The following values are all machine-learning estimates of the named functional's results, rather than calculations or measurements. Some random noise has been added.

With the surrogate r2SCAN functional, the best-site segregation energy for the Au/Si(111) heterointerface hosting the Sn_Si substitutional defect (remark: an idealized interface) works out to -0.7 eV.
This section concerns an extra Ag atom between lattice sites at the interface between CoAl and Si(001) (remark: an idealized interface), whose interfacial dopant segregation energy in surrogate r2SCAN is -2.1 eV.
When one B atom in place of a host Ge atom at the plane of contact between CaSi and Ge(110) (remark: an idealized interface) is treated with surrogate r2SCAN, the minimum segregation energy (interface minus semiconductor interior, at the most favourable site) is -0.35 eV.
Entry for B on the Si sublattice at the YB2/Si(111) interface (remark: an idealized interface): surrogate r2SCAN interfacial segregation energy = -0.8 eV.
